ML-r2SCAN+U predicts that Cr(SO4)F (P-1, triclinic) has an electron band mass of 2.9 m_0.

ML-DFT-r2SCAN predicts that Sc2Hf5O13 (R3, rhombohedral) has an electron band mass of 5.7 m_0.